ZrNb2C2 (C2/m); ML-r²SCAN; optical dielectric constant (imaginary part, 633 nm): 18
Nb$_{4}$PtTa$_{4}$ (I4/mmm); ML-r²SCAN; optical dielectric constant (imaginary part, 633 nm): 26
Al$_{2}$Ir$_{4}$SnZr (P4/mmm); ML-r²SCAN; optical dielectric constant (imaginary part, 633 nm): 16
CaCo$_{3}$SrZn (Fmmm); ML-r²SCAN; optical dielectric constant (imaginary part, 633 nm): 17
Ga$_{5}$ScZn$_{4}$ (P4/mmm); ML-r²SCAN; optical dielectric constant (imaginary part, 633 nm): 33
Mg$_{3}$V$_{4}$ (Pca2$_{1}$); ML-r²SCAN; optical dielectric constant (imaginary part, 633 nm): 25
NaCl-type PTh; ML-r²SCAN; optical dielectric constant (imaginary part, 633 nm): 3
Er$_{9}$Fe$_{4}$Ga$_{30}$Zn$_{9}$ (P4$_{2}$/mmc); ML-r²SCAN; optical dielectric constant (imaginary part, 633 nm): 32
Hf$_{3}$Mo$_{6}$Ni$_{15}$Pd$_{18}$W$_{4}$ (Immm); ML-r²SCAN; optical dielectric constant (imaginary part, 633 nm): 34
Cu$_{2}$Sn$_{2}$Zr (P4/nmm); ML-r²SCAN; optical dielectric constant (imaginary part, 633 nm): 27
Pd$_{24}$Sr$_{3}$V$_{4}$Zn (I4/mmm); ML-r²SCAN; optical dielectric constant (imaginary part, 633 nm): 26
MnMo$_{14}$Pt (Cmmm); ML-r²SCAN; optical dielectric constant (imaginary part, 633 nm): 33
La2Pt3 (Fdd2); ML-r²SCAN; optical dielectric constant (imaginary part, 633 nm): 19
AlCuLaMg (F$\bar{4}$3m); ML-r²SCAN; optical dielectric constant (imaginary part, 633 nm): 24
Al$_{5}$Ba$_{2}$Ga$_{3}$ (Ibam); ML-r²SCAN; optical dielectric constant (imaginary part, 633 nm): 30
Y2PrP3 (I4/mmm); ML-r²SCAN; optical dielectric constant (imaginary part, 633 nm): 10
Cu$_{4}$NiYb (F$\bar{4}$3m); ML-r²SCAN; optical dielectric constant (imaginary part, 633 nm): 19
FeMg$_{16}$Ru (P4/nmm); ML-r²SCAN; optical dielectric constant (imaginary part, 633 nm): 20
AuNSc$_{2}$ (Cmcm); ML-r²SCAN; optical dielectric constant (imaginary part, 633 nm): 11
Ca$_{2}$Fe$_{6}$Ga$_{8}$Sr$_{3}$Zr$_{18}$ (Cmmm); ML-r²SCAN; optical dielectric constant (imaginary part, 633 nm): 21
Co$_{6}$Cu$_{2}$Ga$_{2}$La$_{14}$Mg$_{3}$ (F222); ML-r²SCAN; optical dielectric constant (imaginary part, 633 nm): 22
Ba3Tb3Zn2Sb3Rh10 (P-1); ML-r²SCAN; optical dielectric constant (imaginary part, 633 nm): 18
Sr2Ni4SnAs3 (P-4m2); ML-r²SCAN; optical dielectric constant (imaginary part, 633 nm): 10
Au$_{2}$PdSn$_{6}$ (C2/m); ML-r²SCAN; optical dielectric constant (imaginary part, 633 nm): 30